gamma-lead(II) orthovanadate(0001) (from the bulk band edges) was studied in ML-r2SCAN+rVV10, where its ionization potential (IP) equals 5.47 eV.